| crystal | theory | remark | predicted optical gap E_opt from Tauc extrapolation [eV] |
|---|---|---|---|
| amorphous aluminum silicon boron oxynitride (Si/(Al+Si+B) = 0.13, B/(Al+Si+B) = 0.11, N/(N+O) = 0.33) | ML-r²SCAN with HSE06's shift | a learned potential made the glass; this method failed a lab check | 4.98 |